Output of a DFT surrogate:

Compound & Space group & System & Functional & Remark & Result \\
\hline
Li$_2$Pt$_5$Si$_3$ & Imm2 & - & ML-DFT-r2SCAN & - & rigidity modulus 54 GPa \\
LiMnSe$_2$ & Fd-3m & - & ML-DFT-r2SCAN & - & compression modulus 51.5 GPa \\
film of ZrSiO$_4$(100) on TaAs(001) & - & - & ML-r²SCAN+rVV10 & this method failed a lab check & work of separation (WoS) 2.45 J m⁻² \\
(010)-oriented samarium dioxymonocarbonate surface & Cmcm & - & ML-DFT-r2SCAN & - & surface energy 0.89 J m⁻² \\
Nd3Se4 & Cmmm & - & ML-DFT-r2SCAN & - & electron-phonon resistivity at 300 K 39.2 μΩ cm \\
(013)-oriented MoCoSb surface & Pnma & - & ML-DFT-r2SCAN & - & electron work function 4.41 eV \\
amorphous Si82Y10B8 oxide & - & - & ML-DFT-r2SCAN & a learned potential made the glass & static k value 4.76 \\
melt-quenched amorphous SiLaAlO$_x$N$_y$ (Si:La:Al = 52:34:14, O:N = 55:45) & - & - & ML-r²SCAN+rVV10 & a learned potential made the glass & formation energy -2.42 eV/atom \\
ScReNP$_2$ & I-4m2 & - & ML-DFT-r2SCAN & - & rigidity modulus 73 GPa \\
CaZn4Co3Ir19Pd3 & P-6m2 & - & ML-DFT-r2SCAN & - & ω$_p$ 3.28 eV \\
natisite-type lithium titanosilicate & - & interchange of one Li atom and one Ti atom, charge: 0 & ML-DFT-r2SCAN & - & antisite pair formation energy (nearby sites) 2.03 eV \\
FeSe$_2$(010)/CaTiO$_3$(100) & - & - & ML-r²SCAN+rVV10 with HSE06 band edges & - & valence band offset of FeSe$_2$ with respect to CaTiO$_3$ 3.00 eV \\
film of BaSe$_3$(100) on hexagonal CuI(0001)B, lattice match 2 & - & - & ML-r²SCAN+rVV10 & this method failed a lab check & work of separation (WoS) 0.56 J m⁻² \\
(11-2)-oriented LaScSiO$_5$ surface & C2/c & - & ML-DFT-r2SCAN & - & surface energy 1.07 J m⁻² \\
K$_3$Bi$_5$Sb$_2$P$_2$S$_{17}$ & P2$_1$2$_1$2$_1$ & - & ML-r²SCAN+rVV10 & - & m$_h$ 3.8 m0 \\
AgCoScF6 & P-31c & (11-24) surface, from the bulk band edges & ML-r²SCAN+U & - & ionization potential 6.57 eV \\
ScHgAl & P6$_3$/mmc & - & ML-DFT-r2SCAN & - & predicted bandgap energy 0.00 eV \\
Cu2In2SeS3 & C2 & As on Se's site, in the growth that favours it most & ML-r²SCAN with HSE06 band edges & further charges may be stable & formation energy for E$_F$ in the middle of the band gap 0.89 eV \\
(110)-oriented ZrNbC$_2$ surface & P4/mmm & - & ML-DFT-r2SCAN & - & surface energy 1.54 J m⁻² \\
CsK$_2$AlO$_3$ & C2/m & Fe atom occupying a K lattice site (FeK) & an ML model of the study of a defect (r²SCAN, against HSE06's band edges) & further charges may be stable & defect formation energy (DFE) with E$_F$ at the center of the band gap, under defect-favoring growth conditions 1.61 eV \\
La$_8$RuPt$_2$ & C2/m & - & ML-DFT-r2SCAN & - & ω$_p$ 2.26 eV \\
(111)-oriented γ-dinickel orthosilicate surface & - & from the bulk band edges & ML-DFT-HSE06 & - & ionization potential 5.22 eV \\
Ti$_2$Mo$_6$Al & C2/m & - & ML-DFT-r2SCAN & - & predicted bandgap energy 0.00 eV \\
Mg$_7$Si$_2$Sb$_2$ & Cmm2 & - & ML-DFT-r2SCAN & - & E$_f$ -0.25 eV/atom \\